# Surrogate-model predictions for possibly hypothetical materials (not first-principles results)

Within ML-r2SCAN meta-GGA, TiSi17N24 [Pm] is found to have a mean phonon frequency of 619 cm-1. Within ML-r²SCAN+rVV10, Tl3NbS4 [Fdd2, orthorhombic] is found to have a mean phonon frequency of 142 cm-1. Within ML-r2SCAN meta-GGA, BeZnV2O7 [P21/c, monoclinic] is found to have a mean phonon frequency of 432 cm-1. Within ML-r2SCAN meta-GGA, Y3Zr3Ti2N5 [R3m, rhombohedral] is found to have a mean phonon frequency of 299 cm-1. FeV3Te6 [P6322, hexagonal] was studied in ML-r2SCAN meta-GGA, where its mean phonon frequency equals 139 cm-1. Ca2Hf5AgN5 [Pm, monoclinic] was studied in ML-r2SCAN meta-GGA, where its mean phonon frequency equals 281 cm-1. OsBrCl6 [P42/mmc, tetragonal] was studied in ML-r²SCAN+rVV10, where its mean phonon frequency equals 177 cm-1. Within ML-r²SCAN+rVV10, BaGaAgTe2S [Cmcm, orthorhombic] is found to have a mean phonon frequency of 118 cm-1. Zn4NF5 [C2/m] was studied in ML-r2SCAN meta-GGA, where its mean phonon frequency equals 260 cm-1. Within ML-r²SCAN+rVV10, Ta3In2GaAs3Se3 [Cm, monoclinic] is found to have a mean phonon frequency of 152 cm-1. Within ML-r²SCAN+rVV10, TlIn5P6 [P31m, trigonal] is found to have a mean phonon frequency of 198 cm-1. Ba2TeS [P-4m2] was studied in ML-r2SCAN meta-GGA, where its mean phonon frequency equals 102 cm-1. Within ML-r²SCAN+rVV10, SH6As2 [P21/c, monoclinic] is found to have a mean phonon frequency of 851 cm-1. Within ML-r2SCAN meta-GGA, BaTe2PdF12 [P4/mmm, tetragonal] is found to have a mean phonon frequency of 252 cm-1. Y2GeBr8 [C2/m, monoclinic] was studied in ML-r²SCAN+rVV10, where its mean phonon frequency equals 110 cm-1. Within ML-r²SCAN+U, AgZnCo2F8 [C2/m, monoclinic] is found to have a mean phonon frequency of 244 cm-1. Within ML-r2SCAN meta-GGA, LiSrAlO3 [P21/c] is found to have a mean phonon frequency of 389 cm-1. CuYVO4 [Cmcm, orthorhombic] was studied in ML-r2SCAN meta-GGA, where its mean phonon frequency equals 329 cm-1. Within ML-r²SCAN+rVV10, ordered K2Si0.5Ge0.5P2 [P21/c, monoclinic] is found to have a mean phonon frequency of 196 cm-1. Sr6GaN5 [Pc, monoclinic] was studied in ML-r2SCAN meta-GGA, where its mean phonon frequency equals 232 cm-1. Within ML-r²SCAN+U, BaMnInF7 [C2/c, monoclinic] is found to have a mean phonon frequency of 233 cm-1. Within ML-r2SCAN meta-GGA, LiTbO2 [P21/c, monoclinic] is found to have a mean phonon frequency of 335 cm-1. Within ML-r²SCAN+U, Sn3B7O13F [P21, monoclinic] is found to have a mean phonon frequency of 587 cm-1. Zr2HfS6 [C2/m, monoclinic] was studied in ML-r²SCAN+rVV10, where its mean phonon frequency equals 217 cm-1.